# ML estimates for possibly hypothetical materials (not first-principles results)

a-Al2O3/Hf3Sn interface; ML-r2SCAN (remark: a learned potential made the glass); work of adhesion Wad for rigid separation 1.91 J/m^2
monolayer MoSi2N4 on NbC(100); ML-r2SCAN+rVV10; work of adhesion W_adh for rigid separation 0.46 J/m^2